Estimates from a network trained on simulations for possibly hypothetical materials

CuZn(110)/Li$_{3}$PO$_{4}$(010) stack / ML-r2SCAN+rVV10 (remark: this method failed a lab check) / work of separation W$_{sep}$ 0.48 J m⁻²